Estimated by a model fitted to DFT

When rhombohedral PtCoO2(01-12)/cubic Ti3AlN(100) is calculated with surrogate r²SCAN+rVV10, the interfacial work of separation is 3.51 J m⁻².

When cubic TiW(110) [bcc (110)]/monoclinic As2Se3(010) is calculated with surrogate r²SCAN+rVV10 (remark: this method failed a lab check: work of separation), the interfacial work of separation is 2.66 J m⁻².

When tetragonal WSi2(101)/cubic Ag(100) is calculated with surrogate r²SCAN+rVV10, the interfacial work of separation is 2.31 J m⁻².

When cubic TbAs(100)/hexagonal NiSb(10-11) is calculated with surrogate r²SCAN+rVV10, the interfacial work of separation is 1.79 J m⁻².

When P4/mmm NbIr(101) on Pnnm CaBr2(110) is calculated with surrogate r²SCAN+rVV10 (remark: this method failed a lab check: work of separation), the interfacial work of separation is 0.75 J m⁻².

We ran surrogate r²SCAN+rVV10 on tetragonal V8N(110)/tetragonal AgGaS2(101) (remark: this method failed a lab check: work of separation) and found that its interfacial work of separation is 3.17 J m⁻².

When I-42d ZnSnAs2(100) on F-43m AlAs(110) is calculated with surrogate r²SCAN+rVV10, the interfacial work of separation is 1.07 J m⁻².

We ran surrogate r²SCAN+rVV10 on cubic Ti3AlN(100)/tetragonal ZnIn2Te4(001) (remark: this method failed a lab check: work of separation) and found that its interfacial work of separation is 1.86 J m⁻².

When orthorhombic CoB(001)/orthorhombic Ni2Si(001) is calculated with surrogate r²SCAN+rVV10, the interfacial work of separation is 4.6 J m⁻².

We ran surrogate r²SCAN+rVV10 on orthorhombic ScGe(001)/cubic Li(100) and found that its interfacial work of separation is 1.45 J m⁻².

When Al(111) on CoSi(001) (FeSi structure) is calculated with surrogate r²SCAN+rVV10 (remark: this method has passed no lab check, and failed one on pairs that react), the interfacial work of separation is 2.74 J m⁻².

We ran surrogate r²SCAN+rVV10 on hexagonal Ti3Al(10-10)/cubic MgO(100) (remark: this method failed a lab check: work of separation) and found that its interfacial work of separation is 1.7 J m⁻².